Estimates for ideal, clean interfaces

Formula; Functional; Remark; Work of separation [J m⁻²]
hexagonal BN (0001) on hexagonal CdSe (0001)B; ML-predicted r²SCAN+rVV10; -; 0.27
TbHg (111) on ScS (100); ML-predicted r²SCAN+rVV10; -; 1.38
PdGa (111) on Bi2Ru2O7 (111); ML-predicted r²SCAN+rVV10; -; 1.85
Pt (110) on tetragonal HfO2 (001); ML-predicted r²SCAN+rVV10; this method failed a lab check: work of separation; 1.46
Zr2Ni (110) on Cu3Al (100); ML-predicted r²SCAN+rVV10; -; 3.53
Ti (0001) on Hf2Ge (112); ML-predicted r²SCAN+rVV10; -; 3.96
LiZn (111) on ScAl3 (111); ML-predicted r²SCAN+rVV10; -; 1.51
Lu (10-10) on TbMg (100); ML-predicted r²SCAN+rVV10; -; 2.3
W (110) on a rock salt-type LiCl (001) substrate; ML-predicted r²SCAN+rVV10; this method failed a lab check: a work of adhesion's change between two substrates; 0.36
P63/mmc V2AlC(0001) on C2/c CaGa4O7(110); ML-predicted r²SCAN+rVV10; this method failed a lab check: work of separation; 3.01
SrPd2 (111) on MgPdF6 (0001); ML-predicted r²SCAN+rVV10; this method failed a lab check: work of separation; 3.6
CoAl (100) on LaRu2 (111); ML-predicted r²SCAN+rVV10; -; 3.7